| compound | space group | case | functional | result |
|---|---|---|---|---|
| Ca3Sn3O4 | P-3m1 | (10-12) surface | ML-DFT (PBEsol) | surface energy 0.63 J/m2 |
| MgFeSiO4 | Pnma | - | ML-r2SCAN+U+rVV10 | estimated band gap 3.03 eV |